{"compound": "Ta2N (10-10) [P-31m] deposited on HfO2 (111) [Fm-3m], coincidence cell 2", "method": "ML-r2SCAN+rVV10 with HSE06 band edges", "remark": "this method failed a lab check", "ΦBn [eV]": 1.46}
{"compound": "Fm-3m Cu(111) on I41/a BaAu2O4(100)", "method": "ML-r2SCAN+rVV10 with HSE06 band edges", "remark": "this method failed a lab check", "ΦBn [eV]": 1.26}
{"compound": "V2AlC (0001) [P6_3/mmc] deposited on CaSnO3 (100) [Pnma]", "method": "ML-r2SCAN+rVV10 with HSE06 band edges", "remark": "this method failed a lab check", "ΦBn [eV]": -0.04}
{"compound": "Au (111) [Fm-3m] deposited on Sc2Se3 (001) [Fddd]", "method": "ML-r2SCAN+rVV10 with HSE06 band edges", "remark": "this method failed a lab check", "ΦBn [eV]": 0.44}
{"compound": "Fm-3m TaC(100) on R-3 MgPSe3(0001), fit 2", "method": "ML-r2SCAN+rVV10 with HSE06 band edges", "remark": "this method failed a lab check", "ΦBn [eV]": 0.46}
{"compound": "Pt2Si (112) [I4/mmm] deposited on TbPO4 (110) [I4_1/amd]", "method": "ML-r2SCAN+rVV10 with HSE06 band edges", "remark": "this method failed a lab check; 4f levels left out", "ΦBn [eV]": 3.77}
{"compound": "Fm-3m Cu(111) on Pnma SrCO3(100)", "method": "ML-r2SCAN+rVV10 with HSE06 band edges", "remark": "this method failed a lab check", "ΦBn [eV]": 2.91}
{"compound": "ThNi2 (10-11) [P6/mmm] deposited on LaCuO2 (01-12) [R-3m]", "method": "ML-r2SCAN+rVV10 with HSE06 band edges", "remark": "this method failed a lab check", "ΦBn [eV]": 1.07}
{"compound": "PtSe2 (0001) [P-3m1] deposited on BiFeO3 (11-20) [R3c]", "method": "ML-r2SCAN+rVV10 with HSE06 band edges", "remark": "this method failed a lab check", "ΦBn [eV]": 1.28}
{"compound": "P6/mmm TaB2(10-11) on P63/mmc BN(0001)", "method": "ML-r2SCAN+rVV10 with HSE06 band edges", "remark": "this method failed a lab check", "ΦBn [eV]": 2.65}
{"compound": "MgAu (111) [Pm-3m] deposited on PbI2 (0001) [P6_3mc] [4H polytype]", "method": "ML-r2SCAN+rVV10 with HSE06 band edges", "remark": "this method failed a lab check", "ΦBn [eV]": -0.48}
{"compound": "SrGa4 (112) [I4/mmm] deposited on CdZnTe2 (001) [P-4m2] [zincblende (100)]", "method": "ML-r2SCAN+rVV10 with HSE06 band edges", "remark": "this method failed a lab check", "ΦBn [eV]": 0.65}